{"formula": "C9H4S4", "sg": "C2/c", "case": "absolute temperature 300 K", "xc": "ML-r2SCAN+rVV10", "isotopically pure lattice thermal conductivity [W/mK]": 1.89}
{"formula": "elpasolite Rb2NaFeF6", "case": "absolute temperature 300 K", "xc": "ML-r2SCAN+U", "isotopically pure lattice thermal conductivity [W/mK]": 1.87}